Values estimated by a neural network for real and hypothetical materials:

crystal, symmetry, case, method, remark, ionization energy [eV]
Sr2GeS2Se2(001), "P21/m, monoclinic", from the bulk band edges, ML-hybrid DFT (HSE06), -, 4.53
Cu(BBr4)2(010), "C2/m, monoclinic", from the bulk band edges, ML-hybrid DFT (HSE06), -, 7.66
CaSiN2, P21/c, "(110) surface, from the bulk band edges", ML-hybrid DFT (HSE06), -, 4.68
barium neodymium aluminum sulfide BaNdAlS4, "C2/m, monoclinic", "(100)-oriented surface, from the bulk band edges", ML-hybrid DFT (HSE06), 4f levels left out, 5.91
Ba2InTaO6, Fm-3m, "(111) surface, from the bulk band edges", ML-hybrid DFT (HSE06), -, 4.89
KNa2BP2, I4/mmm, "(110) surface, from the bulk band edges", ML-hybrid DFT (HSE06), -, 3.41
Ge2RhTaO6(10-1), "P21/c, monoclinic", from the bulk band edges, ML-hybrid DFT (HSE06), -, 5.78
sodium terbium selenide NaTbSe2, "R-3m, rhombohedral", "(10-14)-oriented surface, from the bulk band edges", ML-DFT (r2SCAN), 4f levels left out, 5.24